{"compound": "cubic In4GeS4", "space_group": "Pa-3, cubic", "method": "ML-r2SCAN, without spin-orbit coupling, over all directions", "electron effective mass [m_e]": 0.173}
{"compound": "trigonal Ta5Si2SnB", "space_group": "P3m1, trigonal", "method": "ML-r2SCAN+rVV10", "bulk modulus [GPa]": 199}
{"compound": "monoclinic Ti2CoSi2", "space_group": "C2/m, monoclinic", "method": "ML-r2SCAN", "plasma frequency [eV]": 2.17}
{"compound": "Ti3YN", "space_group": "Pm-3m", "system": "Y and Ti on each other's sites, charge: 0", "method": "ML-r2SCAN", "energy to exchange two nearby atoms [eV]": 1.59}
{"compound": "a-Al2O3 with a La3Rh metal gate", "method": "ML-r2SCAN", "remark": "a learned potential made the glass; this method failed a lab check", "effective work function [eV]": 3.37}
{"compound": "amorphous Si69Ni31 oxynitride with 54% N", "method": "ML-r2SCAN+rVV10", "remark": "a learned potential made the glass", "formation energy [eV/atom]": -1.63}
{"compound": "(10-11) hexagonal InSn surface", "space_group": "P6_3/mmc, hexagonal", "method": "ML-r2SCAN", "work function [eV]": 4.13}
{"compound": "monoclinic Sc7Zr22TaV3N33", "space_group": "Cm, monoclinic", "method": "ML-r2SCAN", "shear modulus [GPa]": 167}
{"compound": "Sr(111)/AlN(10−10) (wurtzite structure) interface", "method": "ML-r2SCAN+rVV10", "remark": "this method failed a lab check", "work of separation [J/m²]": 1.52}
{"compound": "GaN(110) [F-43m]/CuInS2(110) [I-42d] heterojunction", "method": "ML-r2SCAN+rVV10 with HSE06 band edges", "valence offset (film less substrate) [eV]": -1.15}
{"compound": "Ca8Sc15AlO32", "space_group": "R-3m", "method": "ML-PBE0", "static dielectric constant": 13.4}
{"compound": "triclinic Ta7Hg8SbO28", "space_group": "P-1, triclinic", "system": "mercury vacancy migration, ion charge: 2, path: the easiest", "method": "ML-r2SCAN on a learned potential's paths", "migration barrier [eV]": 1.70}